Surrogate-model predictions

- Hf4Zr12Ti16S11O33 [Cc]: ML-r2SCAN+U (remark: without LO-TO splitting) highest zone-center phonon 692 cm-1
- BaVN3 [P-31c]: ML-r2SCAN electron effective mass 1.90 m_e
- Y5Nb18Sb10Te37 [P3m1]: ML-r2SCAN plasma frequency 1.01 eV
- tetragonal NaHf₄₂Cu₁₀Bi₁₄Sb₂ [#99]: ML-r2SCAN bulk modulus 74 GPa
- cubic Ta₄Ni₄Ag₃Ga [#215]: ML-PBEsol bulk modulus 187 GPa
- Ba15NaZr6N21 [P-31m], neutral N vacancy, N-rich: ML-r2SCAN formation energy -0.48 eV
- orthorhombic ordered Rb₀.₇₅Li₀.₂₅Pb [#63], (100) slab: ML-r2SCAN+rVV10 ionization potential 2.55 eV
- orthorhombic YMgInS₄ [#74], (In_Mg + Mg_In) defect complex, charge: 0: ML-r2SCAN energy to exchange two nearby atoms 0.22 eV
- rhombohedral Hf₂Cr₃Si [#166], (101̄4) slab: ML-r2SCAN surface energy 2.26 J/m2
- orthorhombic Ti₂CuZn₆ [#65]: ML-r2SCAN estimated band gap 0.00 eV
- Fm-3m AcH2(110) on Pmc21 AlGaN2(010) [wurtzite (10-10)]: ML-r2SCAN+rVV10 with HSE06 band edges (remark: this method failed a lab check) electron barrier 1.66 eV
- HfVO4F [P4/n], (120) surface, from the bulk band edges: ML-r2SCAN+rVV10 ionization potential 8.77 eV
- orthorhombic Ag₂MgSiS₄ [#31], Ag-on-Si antisite: ML-DD-RSH-CAM (remark: further charges may be stable) transition level above valence band (+1/0) 0.53 eV
- cubic cesium fluoride (100) on orthorhombic Ba₂ZnAs₂(010): ML-r2SCAN+rVV10 with HSE06 band edges valence offset (film less substrate) -5.66 eV
- rhombohedral Hg₂Te₃ [#148], neutral Te vacancy, μ_Te at the Te-rich limit: ML-r2SCAN+rVV10 formation energy 0.80 eV
- TaNi₂Ga/zinc oxide (0001̄) stack: ML-r2SCAN interface energy -0.35 J/m²